At the ML-r²SCAN+rVV10 level, N-ended ditantalum nitride (112̄1) (ε-Fe2N type) covered by lanthanum(001) (remark: this method failed a lab check) shows an ideal work of separation (W_sep) of 2.52 J m⁻².
According to ML-r²SCAN+rVV10, Mo-ended dimolybdenum boride (001) (CuAl2 type) covered by tantalum(110) (remark: this method failed a lab check) has an ideal work of separation (W_sep) of 5.45 J m⁻².
According to ML-r²SCAN+rVV10, hafnium oxide (110) (polar orthorhombic hafnia structure) covered by cadmium(0001) (remark: this method failed a lab check) has an ideal work of separation (W_sep) of 0.85 J m⁻².
At the ML-r²SCAN+rVV10 level, Pb(111) on LiNbO3(11−20) (lithium niobate structure) (remark: this method failed a lab check) shows an ideal work of separation (W_sep) of 0.36 J m⁻².
According to ML-r²SCAN+rVV10, Al₂SiO₅(001) (andalusite type) covered by cadmium(0001) (remark: this method failed a lab check) has an ideal work of separation (W_sep) of 0.59 J m⁻².
According to ML-r²SCAN+rVV10, Mo-ended molybdenum diboride (0001) (rhombohedral molybdenum diboride type) covered by molybdenum(110) (remark: this method failed a lab check) has an ideal work of separation (W_sep) of 5.64 J m⁻².
According to ML-r²SCAN+rVV10, Cu(111) on PbWO4(001) (scheelite structure) (remark: this method failed a lab check) has an ideal work of separation (W_sep) of 0.65 J m⁻².
At the ML-r²SCAN+rVV10 level, tantalum monoboride (101) (CrB type) covered by titanium(0001) (remark: this method failed a lab check) shows an ideal work of separation (W_sep) of 4.98 J m⁻².
At the ML-r²SCAN+rVV10 level, Au(111) on Ta2O5(110) (B-type pentoxide structure) (remark: this method failed a lab check) shows an ideal work of separation (W_sep) of 0.74 J m⁻².
At the ML-r²SCAN+rVV10 level, titanium monoboride (101) (FeB type) covered by zinc(0001) (remark: this method failed a lab check) shows an ideal work of separation (W_sep) of 2.57 J m⁻².
According to ML-r²SCAN+rVV10, vanadium carbide (001) (rock salt type) covered by aluminum(111) (remark: this method failed a lab check) has an ideal work of separation (W_sep) of 1.85 J m⁻².
At the ML-r²SCAN+rVV10 level, B-ended rhenium diboride (0001) (rhenium diboride type) covered by rhodium(111) (remark: this method failed a lab check) shows an ideal work of separation (W_sep) of 3.91 J m⁻².
According to ML-r²SCAN+rVV10, Ca-ended calcium titanate (010) (orthorhombic perovskite type) covered by titanium(0001) (remark: this method failed a lab check) has an ideal work of separation (W_sep) of 2.04 J m⁻².
At the ML-r²SCAN+rVV10 level, Ti(0001) on PbWO4(001) (scheelite structure) (remark: this method failed a lab check) shows an ideal work of separation (W_sep) of 3.05 J m⁻².
At the ML-r²SCAN+rVV10 level, osmium dioxide (110) (rutile type) covered by thallium(0001) (remark: this method failed a lab check) shows an ideal work of separation (W_sep) of 1.53 J m⁻².
According to ML-r²SCAN+rVV10, strontium hafnate (001) (orthorhombic perovskite type) covered by lead(111) (remark: this method failed a lab check) has an ideal work of separation (W_sep) of 0.59 J m⁻².